Machine-learning estimates, not calculations

When the trigonal Ta2N(0001)/hexagonal WB2(0001) interface is calculated with ML-predicted r2SCAN+rVV10, the work of separation per unit area is 7.28 J m-2.
We ran ML-predicted r2SCAN+rVV10 on the hexagonal Be(0001)/cubic Cu(100) interface and found that its work of separation per unit area is 3.44 J m-2.
We ran ML-predicted r2SCAN+rVV10 on the cubic ZrIr3(111)/tetragonal TiSb2(110) interface and found that its work of separation per unit area is 3.57 J m-2.
We ran ML-predicted r2SCAN+rVV10 on I4/mmm VNi3(001) on Cmcm CaSO4(010) (remark: this method failed a lab check: work of separation) and found that its work of separation per unit area is 0.67 J m-2.
When the hexagonal WSe2(0001)/cubic KZnF3(110) interface is calculated with ML-predicted r2SCAN+rVV10, the work of separation per unit area is 0.26 J m-2.
We ran ML-predicted r2SCAN+rVV10 on the tetragonal Fe2B(001)/tetragonal Zr3Si(100) interface and found that its work of separation per unit area is 3.81 J m-2.
When the tetragonal Zr3Te(110)/tetragonal SrTiN2(001) interface is calculated with ML-predicted r2SCAN+rVV10 (remark: this method failed a lab check: work of separation), the work of separation per unit area is 2.03 J m-2.
We ran ML-predicted r2SCAN+rVV10 on the cubic Ni3Si(110)/orthorhombic Hf3AlN(021) interface and found that its work of separation per unit area is 4.97 J m-2.
When P4/mmm MnGa(001) on Pm-3m VIr3(110) is calculated with ML-predicted r2SCAN+rVV10, the work of separation per unit area is 5.36 J m-2.
We ran ML-predicted r2SCAN+rVV10 on R-3m Y2C(0001) on Pnma BaBr2(001) (remark: this method failed a lab check: work of separation) and found that its work of separation per unit area is 0.85 J m-2.
We ran ML-predicted r2SCAN+rVV10 on the tetragonal RuO2(110)/tetragonal CuGaSe2(101) interface (remark: this method failed a lab check: work of separation) and found that its work of separation per unit area is 1.23 J m-2.
When the cubic LuIr2(110)/tetragonal Cu2ZnGeS4(110) interface is calculated with ML-predicted r2SCAN+rVV10 (remark: this method failed a lab check: work of separation), the work of separation per unit area is 2.44 J m-2.
We ran ML-predicted r2SCAN+rVV10 on the hexagonal ScB2(0001)/monoclinic LaVO4(010) interface (remark: this method failed a lab check: work of separation) and found that its work of separation per unit area is 2.8 J m-2.
We ran ML-predicted r2SCAN+rVV10 on the orthorhombic Si2CN4(100)/monoclinic ZnWO4(010) interface and found that its work of separation per unit area is 1.49 J m-2.
We ran ML-predicted r2SCAN+rVV10 on Ir(111) on Ta2C(01−11) (anti-CdI2 structure) (remark: this method has passed no lab check, and failed one on pairs that react) and found that its interface separation energy is 5.01 J m-2.
We ran ML-predicted r2SCAN+rVV10 on the cubic Li(100)/cubic Cs2PtCl6(110) interface (remark: this method failed a lab check: work of separation) and found that its work of separation per unit area is 1.36 J m-2.
We ran ML-predicted r2SCAN+rVV10 on the orthorhombic Ag3Sn(100)/cubic NaBr(110) interface (remark: this method failed a lab check: work of separation) and found that its work of separation per unit area is 0.39 J m-2.
We ran ML-predicted r2SCAN+rVV10 on the hexagonal TaB2(0001)/hexagonal Zr5Ge3(0001) interface and found that its work of separation per unit area is 4.3 J m-2.
We ran ML-predicted r2SCAN+rVV10 on P63/mmc Cd(0001) on Im-3m K(100) and found that its work of separation per unit area is 0.61 J m-2.
We ran ML-predicted r2SCAN+rVV10 on Ru(0001)/wurtzite-type BeO(10−10) (remark: this method failed a lab check: a work of adhesion's change between two substrates) and found that its interface separation energy is 0.9 J m-2.
When Li(110)/BaO-terminated cubic perovskite-type BaTiO3(001) is calculated with ML-predicted r2SCAN+rVV10 (remark: this method failed a lab check: a work of adhesion's change between two substrates), the interface separation energy is 0.52 J m-2.
We ran ML-predicted r2SCAN+rVV10 on the tetragonal ZrAl3(001)/orthorhombic Hf3AlN(001) interface and found that its work of separation per unit area is 3.06 J m-2.
When the orthorhombic Fe3Al2Si4(001)/InSe(0001) [P6_3/mmc] interface is calculated with ML-predicted r2SCAN+rVV10 (remark: this method failed a lab check: work of separation), the work of separation per unit area is 1.09 J m-2.
When the cubic PdCu3(110)/tetragonal MoSi2(001) interface is calculated with ML-predicted r2SCAN+rVV10, the work of separation per unit area is 3.69 J m-2.
When the W(110) [Im-3m]/tetragonal MgSb2O6(100) interface is calculated with ML-predicted r2SCAN+rVV10 (remark: this method failed a lab check: work of separation), the work of separation per unit area is 3.72 J m-2.
We ran ML-predicted r2SCAN+rVV10 on Pm-3m Ba3SnO(110) on Pnma ZrPtGe(100) and found that its work of separation per unit area is 1.96 J m-2.
When the cubic Pd(111)/cubic V(111) interface is calculated with ML-predicted r2SCAN+rVV10, the work of separation per unit area is 5.15 J m-2.
When the hexagonal NbSi2(10-10)/cubic NiSi2(110) interface is calculated with ML-predicted r2SCAN+rVV10, the work of separation per unit area is 2.54 J m-2.
We ran ML-predicted r2SCAN+rVV10 on the orthorhombic Pd3Te2(010)/cubic SrMg(110) interface and found that its work of separation per unit area is 2.2 J m-2.
When P21/m ZrSe3(001) on Fm-3m K2S(111) is calculated with ML-predicted r2SCAN+rVV10, the work of separation per unit area is 0.29 J m-2.
When the cubic AlAs(110)/tetragonal MgGeAs2(110) interface is calculated with ML-predicted r2SCAN+rVV10, the work of separation per unit area is 1.68 J m-2.
We ran ML-predicted r2SCAN+rVV10 on the cubic V(110)/tetragonal CuAl2(211) interface and found that its work of separation per unit area is 4.28 J m-2.